Rough figures, taken from calculations and perturbed at random.

Note on F-vacancy-assisted migration of F-site O in fluorite-type CaF2 (q = 0): highest saddle-point energy for solute jumps with approximate HSE06 hybrid DFT is about 1.1 eV.
Estimated highest saddle-point energy for solute jumps for vanadium migration by the vacancy mechanism in CoSi2 (Fm-3m, fluorite-type, on Co's site, paired with a vacancy of Co) (remark: The search reached its limit of time before it had tried every likely hop, so a lower path is likelier than usual) (approximate r2SCAN meta-GGA): about 2.4 eV.
With exchange and correlation described by approximate r2SCAN meta-GGA, the highest saddle-point energy for solute jumps for Ti-vacancy-assisted migration of Ti-site Cr in rock-salt TiC (remark: The search reached its limit of time before it had tried every likely hop, so a lower path is likelier than usual; The C atoms round a vacancy of Ti can bond to each other in many ways, of which a search meets only some) is about 6.97 eV.
Note on Zr-vacancy-assisted migration of Zr-site Zn in rock-salt ZrN (remark: The lowest form has the vacancy as far from the guest as the definition allows, so they may repel, and be kept together only by the definition): highest saddle-point energy for solute jumps with approximate r2SCAN meta-GGA is about 0.95 eV.
This section concerns Ta-vacancy-assisted migration of Ta-site Zn in WC-type TaN, whose highest saddle-point energy for solute jumps in approximate r2SCAN meta-GGA is about 1.02 eV.
The short answer is that the approximate HSE06 hybrid DFT highest saddle-point energy for solute jumps for Si migration by the vacancy mechanism in ZnSe (F-43m, zinc-blende, on Zn's site, paired with a vacancy of Zn, charge 0) is about 2.33 eV.
Result for Ti-vacancy-assisted migration of Ti-site Si in rutile TiO2 (q = -4), approximate r2SCAN meta-GGA level, highest saddle-point energy for solute jumps: about 0.94 eV.
The table lists the approximate r2SCAN meta-GGA highest saddle-point energy for solute jumps for N migration by the vacancy mechanism in Sc2O3 (Ia-3, bixbyite, on O's site, paired with a vacancy of O, charge -1) as 2.8 eV.
Evaluating the highest saddle-point energy for solute jumps for Ga-vacancy-assisted migration of Ga-site B in zinc-blende GaSb (q = -3) with approximate r2SCAN meta-GGA gives about 2.56 eV.
In this work, the highest saddle-point energy for solute jumps for As-vacancy-assisted migration of As-site N in zinc-blende AlAs (q = +1) at the approximate HSE06 hybrid DFT level is about 2.79 eV.
Applied to S-vacancy-assisted migration of S-site Cl in zinc-blende ZnS (q = +3) (remark: The guest and the vacancy have formal charges of one sign, so they may repel, and be kept together only by the definition), approximate HSE06 hybrid DFT gives the highest saddle-point energy for solute jumps as 0.41 eV.
In this work, the highest saddle-point energy for solute jumps for Ti migration by the vacancy mechanism in Pt (Fm-3m, fcc, on Pt's site, paired with a vacancy of Pt) (remark: The lowest form has the vacancy as far from the guest as the definition allows, so they may repel, and be kept together only by the definition) at the approximate r2SCAN meta-GGA level is 1.91 eV.
We report the approximate r2SCAN meta-GGA highest saddle-point energy for solute jumps for Ag migration by the vacancy mechanism in Co (P63/mmc, hcp, on Co's site, paired with a vacancy of Co) as 0.9 eV.
We report the approximate r2SCAN meta-GGA highest saddle-point energy for solute jumps for Al-vacancy-assisted migration of Al-site Fe in corundum Al2O3 (q = -3, unpaired electrons: 5) (remark: 1 of the search's elastic bands or relaxations gave no result, which could hide a lower path) as 2.06 eV.
Property: highest saddle-point energy for solute jumps; system: Sc-vacancy-assisted migration of Sc-site Ti in bixbyite Sc2O3 (q = -2); approximate r2SCAN meta-GGA value: about 3.12 eV.
Here the highest saddle-point energy for solute jumps for B-vacancy-assisted migration of B-site Si in zinc-blende BN (q = -2) is given by approximate HSE06 hybrid DFT as 1.2 eV.
We report the approximate HSE06 hybrid DFT highest saddle-point energy for solute jumps for Si-vacancy-assisted migration of Si-site S in 4H-SiC (q = -2) as 4.5 eV.
